{"formula": "CaLi₂S₂", "sg": "P3̄m1, trigonal", "case": "neutral S vacancy defect (v_S), S-rich growth conditions", "xc": "ML-r²SCAN+rVV10", "formation energy E_f [eV]": 5.42}
{"formula": "K5CoO2Se", "sg": "P4/mmm", "case": "neutral O vacancy, O-rich", "xc": "ML-r2SCAN", "formation energy E_f [eV]": 5.22}
{"formula": "BaSe₃Y₄", "sg": "Pmmm, orthorhombic", "case": "neutral Se vacancy defect (v_Se), Se-rich growth conditions", "xc": "ML-r2SCAN", "formation energy E_f [eV]": 4.56}
{"formula": "Cu₅O₄Sc", "sg": "P3̄m1, trigonal", "case": "neutral O vacancy defect (v_O), O-rich growth conditions", "xc": "ML-r²SCAN+rVV10", "formation energy E_f [eV]": 3.38}
{"formula": "BaMgSi", "sg": "P4/nmm, tetragonal", "case": "neutral Mg vacancy defect (v_Mg), Mg-rich growth conditions", "xc": "ML-r2SCAN", "formation energy E_f [eV]": 1.93}
{"formula": "ordered Ba₀.₅Sr₀.₅GaMoO₅", "sg": "C2/c, monoclinic", "case": "neutral O vacancy defect (v_O), O-rich growth conditions", "xc": "ML-r²SCAN+U", "formation energy E_f [eV]": 4.07}
{"formula": "Ge₂Rh₃Sb", "sg": "P6/mmm, hexagonal", "case": "neutral Rh vacancy defect (v_Rh), Rh-rich growth conditions", "xc": "ML-r2SCAN", "formation energy E_f [eV]": 1.44}
{"formula": "Ga₁₆Mg₁₅S₃₂Zr", "sg": "P4̄, tetragonal", "case": "neutral S vacancy defect (v_S), S-rich growth conditions", "xc": "ML-r2SCAN", "formation energy E_f [eV]": 3.52}
{"formula": "Ca₄NY₂", "sg": "I4₁/amd, tetragonal", "case": "neutral N vacancy defect (v_N), N-rich growth conditions", "xc": "ML-r2SCAN", "formation energy E_f [eV]": 3.73}
{"formula": "AgIn₂PS₂", "sg": "I4̄m2, tetragonal", "case": "neutral Ag vacancy defect (v_Ag), Ag-rich growth conditions", "xc": "ML-r²SCAN+rVV10", "formation energy E_f [eV]": 0.86}
{"formula": "CaHfO₃", "sg": "Pnma, orthorhombic", "case": "neutral Hf vacancy defect (v_Hf), Hf-rich growth conditions", "xc": "ML-r2SCAN", "formation energy E_f [eV]": 16.49}
{"formula": "Hf₅N₄", "sg": "I4/m, tetragonal", "case": "neutral N vacancy defect (v_N), N-rich growth conditions", "xc": "ML-r2SCAN", "formation energy E_f [eV]": 3.70}
{"formula": "NiTe", "sg": "Pmmn, orthorhombic", "case": "neutral Ni vacancy defect (v_Ni), Ni-rich growth conditions", "xc": "ML-r²SCAN+rVV10", "formation energy E_f [eV]": 0.51}
{"formula": "AlHfRhRu", "sg": "F4̄3m, cubic", "case": "neutral Hf vacancy defect (v_Hf), Hf-rich growth conditions", "xc": "ML-r2SCAN", "formation energy E_f [eV]": 4.10}
{"formula": "ordered ZnTe₀.₂₅Se₀.₇₅", "sg": "P3m1, trigonal", "case": "neutral Se vacancy defect (v_Se), Se-rich growth conditions", "xc": "ML-r²SCAN+rVV10", "formation energy E_f [eV]": 3.80}
{"formula": "SSi", "sg": "P6₃mc, hexagonal", "case": "neutral S vacancy defect (v_S), S-rich growth conditions", "xc": "ML-r²SCAN+D4", "formation energy E_f [eV]": 2.69}
{"formula": "Ba₂GeO₄", "sg": "P4₃22, tetragonal", "case": "neutral Ge vacancy defect (v_Ge), Ge-rich growth conditions", "xc": "ML-r2SCAN", "formation energy E_f [eV]": 8.67}
{"formula": "Al₂La₂Pd", "sg": "C2/m, monoclinic", "case": "neutral Pd vacancy defect (v_Pd), Pd-rich growth conditions", "xc": "ML-r2SCAN", "formation energy E_f [eV]": 2.39}
{"formula": "Cu4Ir6O19", "sg": "I23", "case": "neutral Cu vacancy, Cu-rich", "xc": "ML-r2SCAN", "formation energy E_f [eV]": 2.69}
{"formula": "AlNb₃", "sg": "Pm3̄n, cubic", "case": "neutral Al vacancy defect (v_Al), Al-rich growth conditions", "xc": "ML-r2SCAN", "formation energy E_f [eV]": 3.76}
{"formula": "AlCrS₃", "sg": "C2/c, monoclinic", "case": "neutral S vacancy defect (v_S), S-rich growth conditions", "xc": "ML-r²SCAN+U", "formation energy E_f [eV]": 3.19}
{"formula": "MgMn₂S₃", "sg": "Cc, monoclinic", "case": "neutral S vacancy defect (v_S), S-rich growth conditions", "xc": "ML-r2SCAN", "formation energy E_f [eV]": 4.39}
{"formula": "In₃O₇Ru", "sg": "P1̄, triclinic", "case": "neutral Ru vacancy defect (v_Ru), Ru-rich growth conditions", "xc": "ML-r2SCAN", "formation energy E_f [eV]": 8.37}
{"formula": "Ba8PN2", "sg": "C2/m", "case": "neutral P vacancy, P-rich", "xc": "ML-r2SCAN", "formation energy E_f [eV]": 2.97}
{"formula": "Bi₂LaO₅S₂Sb", "sg": "I4₁/acd, tetragonal", "case": "neutral O vacancy defect (v_O), O-rich growth conditions", "xc": "ML-r2SCAN", "formation energy E_f [eV]": 2.75}
{"formula": "Bi₂RbSe₄", "sg": "P1̄, triclinic", "case": "neutral Se vacancy defect (v_Se), Se-rich growth conditions", "xc": "ML-r²SCAN+rVV10", "formation energy E_f [eV]": 0.78}
{"formula": "Ga₂O₅Ti", "sg": "Pnma, orthorhombic", "case": "neutral Ti vacancy defect (v_Ti), Ti-rich growth conditions", "xc": "ML-r2SCAN", "formation energy E_f [eV]": 14.19}
{"formula": "BCu₂GaTe₄", "sg": "I4̄, tetragonal", "case": "neutral Te vacancy defect (v_Te), Te-rich growth conditions", "xc": "ML-r2SCAN", "formation energy E_f [eV]": 2.67}
{"formula": "MgY2S4", "sg": "Pnma", "case": "neutral S vacancy, S-rich", "xc": "ML-r2SCAN", "formation energy E_f [eV]": 4.85}
{"formula": "Os₄Pd₅Y", "sg": "P4/mmm, tetragonal", "case": "neutral Pd vacancy defect (v_Pd), Pd-rich growth conditions", "xc": "ML-r2SCAN", "formation energy E_f [eV]": 1.28}
{"formula": "Mg₈Sn", "sg": "I4/mmm, tetragonal", "case": "neutral Sn vacancy defect (v_Sn), Sn-rich growth conditions", "xc": "ML-r2SCAN", "formation energy E_f [eV]": 1.51}
{"formula": "MnS₄Y₂", "sg": "Fd3̄m, cubic", "case": "neutral Y vacancy defect (v_Y), Y-rich growth conditions", "xc": "ML-r²SCAN+rVV10", "formation energy E_f [eV]": 9.58}